Estimates for ideal, clean interfaces

Q: What does surrogate r²SCAN+rVV10 give for Fd-3m HfMo2(110) on Fm-3m ThN(100)?
A: The separation work is 3.19 J m-2.

Task: estimate the surrogate r²SCAN+rVV10 result for ScSe (100) on top of Zr2Ni (110).
Answer: separation work 1.88 J m-2